Estimates only: a machine-learned model predicted what each named method would give, and no value below is a calculation or measurement. Some random noise has been added.

For the Ge$_{Ga}$-Nb$_{i}$ associate in zincblende GaAs (No. 216), the ML-estimated HSE06 pair binding energy (neutral pair from neutral constituents, positive means attraction) is 0.1 eV.
The ML-estimated HSE06 data give the binding energy (positive if they attract) (between neutral defects) for the (Bi(O)–F(O)) defect complex in rutile TiO2 as 1.9 eV.
For reference, the ML-estimated HSE06 complex binding energy (neutral defects, energy cost of separating the pair) for a nearest-neighbor V_Ge–Ni_i pair in α-quartz germanium dioxide (P3121) is 8.3 eV.
For the E_b for neutral pair from neutral constituents (positive if bound) of a Mo vacancy adjacent to Re substituting for Mo in 2H-molybdenum disulphide, ML-estimated HSE06 yields 0.9 eV.
In the ML-estimated HSE06 description of a Ge–Zn defect pair (Ge(Hf)–Zn(Hf)) in ordered Hf0.5Zr0.5O2 (Pc, #7, atomically ordered alloy), the binding energy (positive if they attract) (between neutral defects) is 0.5 eV.
Density functional theory with ML-estimated HSE06 puts the complex binding energy for neutral pair from neutral constituents (positive means attraction) for C_Zr–Bi_O in monoclinic ZrO2 at 3.1 eV.
If ML-estimated HSE06 is used for a sodium interstitial complexed with a titanium interstitial (Na_{i}–Ti_{i}) in zincblende boron nitride, the resulting binding energy (energy released on pairing) for neutral pair from neutral constituents is 3.73 eV.
The short answer is that the ML-estimated HSE06 binding energy (energy released on pairing) for neutral defects for a defect pair of an Au-for-Be substitution and Fe in an interstitial position in bromellite (BeO) is 6.6 eV.
The ML-estimated HSE06 result for the complex binding energy (neutral pair from neutral constituents, energy cost of separating the pair) of Cr incorporated on the Ga sublattice paired with Te incorporated on the N sublattice in GaN (gallium(III) nitride) is about 1.2 eV.
ML-estimated HSE06 | a nearest-neighbor Ta(Sc)–H(i) pair in cubic Sc2O3 (Ia-3) | binding energy (positive if they attract) (between neutral defects) | 1.3 eV
Within the ML-estimated HSE06 approximation, the association energy (positive = bound) for neutral pair from neutral constituents for Cl on N's site next to W on Al's site in wurtzite AlN (P63mc) takes the value 0.34 eV.
In the case of a defect pair of Ga replacing Ti and N replacing O (Ga_Ti–N_O) in anatase TiO₂, the pair binding energy (neutral defects, energy cost of separating the pair) from ML-estimated HSE06 is 0.0 eV.
As for the Zn-Nb pair (Zn_N–Nb_i) in sinoite (N2OSi2), the pairing energy (neutral defects, positive if bound) with ML-estimated HSE06 comes out at 3.29 eV.
Going by ML-estimated HSE06, the pair binding energy (neutral pair from neutral constituents, energy released on pairing) for interstitial Fe next to interstitial Ta in h-BN (P63/mmc) should be 1.8 eV.
Q: What is the ML-estimated HSE06 binding energy (positive if they attract) (between neutral defects) for a pair made of a substitutional Mg impurity at the Ga site and Mn at an interstitial site in CuAu-I ordered InGaAs2 (P-4m2, compositionally ordered alloy)? A: about 1.0 eV.
Property: E<sub>b</sub> (isolated defects minus complex) for neutral pair from neutral constituents; system: an interstitial F atom complexed with a Co dopant on a Sr site in antiferrodistortive SrTiO<sub>3</sub>; ML-estimated HSE06 value: 4.44 eV.
The ML-estimated HSE06 binding energy (positive if they attract) (between neutral defects) for In on Ge's site next to P on O's site in rutile GeO2 (P42/mnm) is 1.7 eV.
With ML-estimated HSE06, the binding energy (positive if they attract) (between neutral defects) for Nb at the Si position paired with Sb at the Si position in β-Si3N4 is about 0.9 eV.
